Estimates for ideal, clean interfaces

ML-predicted r2SCAN+rVV10 predicts that P2_1/c MoO2(010) on I4/mmm In(101) has a work of separation per unit area of 0.7 J/m^2.